BiGaF6 (space group #148) was studied in ML-r2SCAN shifted to the HSE06 gap+SOC, where its Abbe number equals 38.3.
C13H17Nb3OTi (space group P-1) was studied in ML-r2SCAN+rVV10 shifted to the HSE06 gap, where its Abbe number equals 10.5.
C7H2BrF4PO (space group #2) was studied in ML-r2SCAN+rVV10 shifted to the HSE06 gap, where its Abbe number equals 22.4.
Be2I3Br (space group Cm) was studied in ML-r2SCAN+rVV10 shifted to the HSE06 gap, where its Abbe number equals 30.2.
Within ML-r2SCAN+rVV10 shifted to the HSE06 gap, SrMg4O5 (space group #79) is found to have a Abbe number of 48.1.
Within ML-r2SCAN+rVV10 shifted to the HSE06 gap, Sr(NH3)2(ZrH4)2 (space group #60) is found to have a Abbe number of 13.0.
HfZr7N8O4 (space group C2/m) was studied in ML-r2SCAN shifted to the HSE06 gap, where its Abbe number equals 13.0.
Within ML-r2SCAN shifted to the HSE06 gap, HfOS (hafnium oxysulfide) (space group #198) is found to have a Abbe number of 22.3.
NaPrS2 (space group #166) was studied in ML-r2SCAN+rVV10 shifted to the HSE06 gap, where its Abbe number equals 13.3.
Sr6ScFe(BO3)6 (space group #148) was studied in ML-r2SCAN+U shifted to the HSE06 gap, where its Abbe number equals 39.8.
K3LiTe2 (space group #167) was studied in ML-r2SCAN+rVV10 shifted to the HSE06 gap, where its Abbe number equals 10.3.
Within ML-r2SCAN+rVV10 shifted to the HSE06 gap, Li2MnP2S6 (space group C2) is found to have a Abbe number of 19.1.